{"compound": "Zn15SrS16", "space_group": "P3m1", "system": "temperature: 300", "method": "ML-r2SCAN+rVV10", "average LTC at room temperature excluding isotope scattering, from r2SCAN Boltzmann transport calculations [W m-1 K-1]": 9.6}
{"compound": "Ga2LuMg", "space_group": "P4/mmm", "method": "ML-PBEsol", "predicted band-gap energy [eV]": 0.00}
{"compound": "WYN3", "space_group": "Pmc2_1", "method": "ML-r²SCAN", "electron band mass [m0]": 0.82}
{"compound": "crystalline Ba3NbC4 deposited on ZrO2, with 2 interfacial O atoms per nm²", "method": "ML-r²SCAN", "remark": "a learned potential made the glass; this method failed a lab check", "metal gate effective work function [eV]": 3.44}
{"compound": "Ni2NaO4", "space_group": "R-3m", "system": "(0001)-oriented surface", "method": "ML-r²SCAN", "VBM depth below vacuum [eV]": 2.46}
{"compound": "MgSiAs2", "space_group": "I-42d", "system": "Si and Mg on each other's sites, charge: 0", "method": "ML-r²SCAN", "formation energy of a pair of neighbouring anti-site defects [eV]": 1.75}
{"compound": "InZr3H2", "space_group": "P4/mmm", "method": "ML-r²SCAN", "formation enthalpy [eV atom⁻¹]": -0.48}
{"compound": "CdP2 (110) with a ZnGeN2 (010) overlayer, lattice match 2", "method": "ML-r2SCAN+rVV10 with HSE06 band edges", "VBO (film − the substrate) [eV]": -1.16}